Learned estimates of DFT results for known or invented materials (not simulated directly)

CsK2HgH5 in No. 140 was studied in ML-r2SCAN, where its hole mass (along c) equals 0.83 m_e.
S on Zn's site in Cd3ZnS4 in Pmn21 was studied in ML-HSE06 (remark: further charges may be stable), where its transition level below conduction band (+1/0) equals 1.60 eV.
Within ML-r2SCAN, Y2ZrNi4Ge4 in No. 71 is found to have an elastic constant (C13) of 83 GPa.
NaAlSe2 in No. 122 was studied in ML-r2SCAN, where its highest polar longitudinal frequency equals 403 cm-1.